ordered HfGe0.5Si0.5O4 in No. 82 by ML-r²SCAN => shear modulus 93 GPa